compound & method & remark & formation energy per atom [eV atom⁻¹] \\
\hline
amorphous Ti$_{20.3}$Zr$_{9.3}$Te$_{3.7}$O$_{66.7}$ & ML-r2SCAN+rVV10 & a learned potential made the glass & -3.2 \\
amorphous Si$_{28.47}$Al$_{5.15}$B$_{0.69}$O$_{65.69}$ & ML-r2SCAN+rVV10 & a learned potential made the glass & -3.0 \\
amorphous Ta$_{15.1}$La$_{14.1}$Mg$_{6}$O$_{64.9}$ & ML-r2SCAN+rVV10 & a learned potential made the glass & -3.4 \\
amorphous AlFeB (atomic ratio Al:Fe:B = 64:22:14) & ML-r2SCAN meta-GGA & a learned potential made the glass & 0.0 \\
amorphous Ta66Ge34 oxide & ML-r2SCAN+rVV10 & a learned potential made the glass & -2.6 \\
amorphous BiSiTeSe (atomic ratio Bi:Si:Te:Se = 46:11:6:37) & ML-r2SCAN+rVV10 & a learned potential made the glass & -0.2 \\
amorphous NbAuP (atomic ratio Nb:Au:P = 34:32:34) & ML-r2SCAN meta-GGA & a learned potential made the glass & -0.3 \\
amorphous Ge32Se47S21 & ML-r2SCAN+rVV10 & a learned potential made the glass & -0.2 \\
amorphous SiB$_{2.667}$C$_{13}$ (2.232 g/cm3) & ML-r2SCAN+rVV10 & a learned potential made the glass & 0.5 \\
amorphous SiB$_{0.064}$ (2.243 g/cm3) & ML-r2SCAN+rVV10 & a learned potential made the glass & 0.3 \\
amorphous Al–Y–Si–O–N (37.3 at.% Al, 5 at.% Y, 3.2 at.% Si, 24 at.% O and 30.5 at.% N) & ML-r2SCAN+rVV10 & a learned potential made the glass & -2.2 \\
amorphous Ba12Te67Se21 & ML-r2SCAN+rVV10 & a learned potential made the glass & -0.2 \\
amorphous AsSbTe (atomic ratio As:Sb:Te = 33:36:31) & ML-r2SCAN+rVV10 & a learned potential made the glass & 0.1 \\
amorphous Li$_{23.4}$Y$_{12.7}$La$_{9.2}$Hf$_{3.4}$O$_{51.3}$ & ML-r2SCAN+rVV10 & a learned potential made the glass & -3.2 \\
amorphous Sn40Se60 & ML-r2SCAN+rVV10 & a learned potential made the glass & -0.3 \\
amorphous Hf71Ge29 oxynitride with 50% N & ML-r2SCAN+rVV10 & a learned potential made the glass & -2.2 \\
amorphous B39Hf30Al16Ta15 oxide & ML-r2SCAN+rVV10 & a learned potential made the glass & -3.1 \\
amorphous WTaB (atomic ratio W:Ta:B = 50:19:31) & ML-r2SCAN meta-GGA & a learned potential made the glass & 0.0 \\
amorphous Al$_{27.5}$P$_{7.3}$Ge$_{1.8}$O$_{63.3}$ & ML-r2SCAN+rVV10 & a learned potential made the glass & -2.9 \\
amorphous Te$_{11.7}$Nb$_{10.1}$Si$_{9.8}$O$_{68.4}$ & ML-r2SCAN+rVV10 & a learned potential made the glass & -2.2 \\
amorphous Lu–Zr–O–N (31.9 at.% Lu, 9.5 at.% Zr, 41.5 at.% O and 17 at.% N) & ML-r2SCAN+rVV10 & a learned potential made the glass & -3.1 \\
amorphous As28Al7Te65 & ML-r2SCAN+rVV10 & a learned potential made the glass & 0.0 \\
amorphous Ti$_{24.7}$Al$_{6.2}$Si$_{3.4}$O$_{65.6}$ & ML-r2SCAN+rVV10 & a learned potential made the glass & -3.2 \\
amorphous In$_{21}$W$_{10.4}$Sn$_{2}$O$_{66.6}$ & ML-r2SCAN+rVV10 & a learned potential made the glass & -2.0 \\
amorphous Si74Hf26 oxynitride with 25% N & ML-r2SCAN+rVV10 & a learned potential made the glass & -2.6 \\
amorphous FeBSe (atomic ratio Fe:B:Se = 75:19:6) & ML-r2SCAN meta-GGA & a learned potential made the glass & 0.0 \\
amorphous Y$_{26.6}$Sr$_{11}$La$_{4.6}$O$_{57.8}$ & ML-r2SCAN+rVV10 & a learned potential made the glass & -3.6 \\
amorphous PdZr (atomic ratio Pd:Zr = 84:16) & ML-r2SCAN meta-GGA & a learned potential made the glass & -0.5 \\
amorphous Fe60Mg14Al14B12 oxide & ML-r2SCAN+rVV10 & a learned potential made the glass & -2.4 \\
amorphous GaFeN (atomic ratio Ga:Fe:N = 59:6:35) & ML-r2SCAN meta-GGA & a learned potential made the glass & -0.2 \\
amorphous Sb53Se47 & ML-r2SCAN+rVV10 & a learned potential made the glass & -0.1 \\
amorphous Hf–B–O–N (24.3 at.% Hf, 17.6 at.% B, 24.4 at.% O and 33.7 at.% N) & ML-r2SCAN+rVV10 & a learned potential made the glass & -2.1 \\